The following values are all machine-learning estimates of the named functional's results, rather than calculations or measurements. Some random noise has been added.

The entry for the YPb2/Si(100) heterointerface hosting the Mg-on-Si substitution (remark: an idealized interface) records the surrogate r2SCAN interface segregation energy (referenced to the dopant inside the semiconductor, negative if the best interface site attracts it) as -2.3 eV.
The surrogate HSE06 result for the pair binding energy for neutral defects (> 0 is attractive) of Bi on Si's site next to interstitial Ag in diamond cubic Si (Fd-3m) is about -0.12 eV.
Density functional theory with surrogate r2SCAN puts the separation energy per unit area (after relaxation, impurity kept on the side that minimizes the energy) for the Pt3Sn(111)/V-terminated VB2(0001) interface with 6.0 atoms of B per square nanometre (remark: not checked against measurements) at 4.1 J/m².
If surrogate HSE06 is used for interstitial Li next to interstitial Zn in rhombohedral LaAlO3 (R-3c), the resulting pair binding energy (energy released on pairing) for neutral defects is 0.85 eV.
Our surrogate HSE06 estimate of the binding energy Eb for neutral defects (energy cost of separating the pair) for Nb on Si's site next to interstitial B in diamond cubic Si (Fd-3m) is 2.3 eV.
Surrogate r2SCAN+rVV10 puts the relaxed adhesion energy (work per area to split the interface, minimized over which surface keeps the impurity) for Pd(001) deposited over Mg at a dose of 7.5e14 cm^-2 on Sr-terminated SrHfO3(101) (remark: this method failed a lab check: a work of adhesion's change between two substrates) at about 1.7 J/m².
Question: For the NiP/Si(110) heterointerface hosting a single Co interstitial (remark: an idealized interface), what is the dopant segregation energy (positive if the dopant prefers the semiconductor interior to every interface site) in surrogate r2SCAN? Answer: about -2.1 eV.
For the binding energy of the added interstitial for a cluster of one Si substituted next to a vacancy in diamond-cubic Ge (Fd-3m) with interstitial Al attached (remark: all defects neutral), the surrogate HSE06 value is about 5.9 eV.
The short answer is that the surrogate r2SCAN+rVV10 relaxed separation work for Ir(001)/rutile-structured TiO2(100) with 4.9 atoms/nm² of C between film and substrate (remark: this method failed a lab check: a work of adhesion's change between two substrates) is about 0.45 J/m².
Based on surrogate HSE06, the binding energy Eb (neutral pair from neutral constituents, positive = bound) for the Ru–Pd complex (Ru_i–Pd_B) in zinc-blende boron arsenide is estimated at 1.8 eV.
For the binding energy (neutral defects, isolated defects minus complex) for the Bi–Au complex (Bi$_{\mathrm{Zn}}$–Au$_{\mathrm{i}}$) in monoclinic InGaZnO$_{4}$ (P2/m, #10, alloy in an ordered configuration), the surrogate HSE06 value is 1.45 eV.
Note that the surrogate HSE06 trap binding energy (last interstitial only, all species neutral, positive if trapped) for silicon-I containing a single Cr interstitial attached to a vacancy whose nearest neighbours include two As is 2.47 eV.
With surrogate HSE06, the pairing energy (isolated neutral defects minus neutral pair, positive if bound) for the V_Te defect and one B atom in place of a host Te atom side by side in MoTe2 monolayer is 0.23 eV.
Surrogate HSE06 predicts the defect-defect binding energy for the 1NN complex of the Ru adatom with a single Sc adatom in WS2 monolayer (remark: all defects neutral) to be 2.96 eV.
